Crystal, Space group, Functional, Position of the strongest infrared absorption band [cm-1]
As4CdCs4Si2Zn3, I41/amd, ML-r²SCAN, 298